Approximate values from a learned model for possibly hypothetical materials (not simulated directly):

At the ML-r2SCAN meta-GGA level, the (10-1) surface of CoBO3 in P-1 shows an ionization energy of 6.90 eV.